# Properties predicted by machine learning for known or invented materials

K6AlPO6 [Cm, #8]
functional: ML-r2SCAN+U
bulk modulus B0: 33.8 GPa

HfTa2Mn3 [P4/mmm, #123]
functional: ML-r2SCAN
bulk modulus B0: 222 GPa

K2Co3(V2Zn7)2·2H2O [P21/c]
functional: ML-r2SCAN+U
bulk modulus B0: 60 GPa

Th5Cd18In3Si12 [P-3m1]
functional: ML-r2SCAN
bulk modulus B0: 71 GPa

Rb2Mo3O9(HfO3) [P31c, #159]
functional: ML-r2SCAN
bulk modulus B0: 33.7 GPa

VWAl4 [Pbcn, #60]
functional: ML-r2SCAN
bulk modulus B0: 145 GPa

Li2Mg3SnP4 [P-42m, #111]
functional: ML-r2SCAN+rVV10
bulk modulus B0: 55 GPa

Hf4TiSiSb2 [I4/mcm, #140]
functional: ML-r2SCAN
bulk modulus B0: 134 GPa